{"compound": "MnIrGeO6", "space_group": "No. 163", "method": "ML-r²SCAN+U", "universal anisotropy index (5G_V/GR + KV/KR − 6)": 0.73}
{"compound": "RbKSn2Sb2", "space_group": "No. 156", "method": "ML-r²SCAN+rVV10", "n-type DOS effective mass [m0]": 0.28}